# Approximate values from a learned model for possibly hypothetical materials (not simulated directly)

Li6UMo4O18 (C2/c)
functional: ML-r2SCAN
predicted bandgap: 2.76 eV

CScO2 (P21/m)
functional: ML-r2SCAN+U
bulk modulus: 127 GPa

P28H24ZnN4O10 (P-1)
functional: ML-r2SCAN+rVV10
shear modulus: 6.6 GPa

Co4Ni7Ir (P4/mmm)
functional: ML-r2SCAN
bulk modulus: 225 GPa

Y2CdF8 (P21/c), Y on Cd's site
functional: ML-HSE06
remark: further charges may be stable
(0/+1) level relative to the valence band maximum: 6.60 eV

Sr2TaO3N (Cmcm), (011) surface, from the bulk band edges
functional: ML-HSE06
ionization energy: 4.23 eV

amorphous gallium zirconium oxide (Zr/(Ga+Zr) = 0.09)
functional: ML-r2SCAN+rVV10
remark: a learned potential made the glass
energy of formation ΔEf: -2.17 eV per atom

Ga(010)/Li-terminated γ-LiAlO2-structured LiAlO2(101) interface
functional: ML-r2SCAN+rVV10 with HSE06 band edges
barrier height ΦBn: 2.69 eV

InNbO4 (P2/c), N on O's site
functional: ML-r2SCAN with HSE06 band edges
remark: further charges may be stable
(-1/0) level relative to the valence band maximum: 2.11 eV

Ga8Co7B2Ru (Cmcm)
functional: ML-r2SCAN
free-carrier plasma frequency: 2.64 eV

Ca3B2P4 (Pnnm), (100) surface
functional: ML-r2SCAN
surface formation energy: 0.61 J m⁻²

CsLiGa2Te2Se2 (P2)
functional: ML-r2SCAN+rVV10
static εr: 8.9